Estimates, from a fitted model

Columns: ML-estimated band gap [eV]; ML-estimated Young's modulus [GPa]; ML-estimated Debye temperature [kelvin]
BaBeTe2 | 2.45 53 199
Mg0.4Zr0.6N | 2.30 360 663
LiFeP0.04As0.96O4 | 2.96 98 460
Fe2YInTe5 | 0.51 47.1 176
Cr1.8Fe0.2CoO4 | 2.52 195 559
SrTe3SO13 | 3.51 77 327
MgCd2Bi2O6 | 2.88 98 285
BaSb0.95P0.05O2I | 3.24 42.3 182
Li4MoC3O11 | 3.73 59 417
Lu2Se0.08S2.92 | 3.05 88 267
La3InGe0.15Si0.35S7 | 2.62 72 277
Rb2Sn0.99Ga0.01I5.99 | 1.32 12.6 101
V3O4 | 0.28 215 599
Sr2NbFeS6 | 0.80 67 285
Na0.5Sn0.5Ge0.5Pb1.75S4 | 1.84 41.0 191
Cu2SiTe3 | 0.89 63 228